| crystal | space group | functional | RMS Fermi velocity [×10⁵ m/s] |
|---|---|---|---|
| orthorhombic Zn7Ni2In2 | Immm, no. 71 | ML-r2SCAN | 8.3 |
| rhombohedral Mg2Au9Bi | R-3m, no. 166 | ML-r2SCAN | 7.26 |
| tetragonal Sr2Ag3AuIn4 | P-4m2, no. 115 | ML-r2SCAN | 7.90 |
| monoclinic TiCu8Pt2 | C2/m, no. 12 | ML-r2SCAN | 3.93 |
| trigonal HfZr3Re6Zn2 | P3m1, no. 156 | ML-r2SCAN | 2.90 |
| monoclinic Sc6CSe3S2 | C2/m, no. 12 | ML-r2SCAN | 3.99 |
| rhombohedral Sc2RhSe | R3m, no. 160 | ML-r2SCAN+rVV10 | 3.53 |
| tetragonal GeGaMg4 | I41/amd, no. 141 | ML-r2SCAN | 6.59 |